These calculated values have been blurred a little, so none is exact

Within approximate HSE06, a complex of a Zn atom occupying an In site and Zr substituting for In in bixbyite In2O3 is found to have a pair binding energy at total charge 0 of -0.07 eV.